Al₁₂CuIn₄ (space group Im3̄m) by ML-r²SCAN → E_f 0.10 eV/atom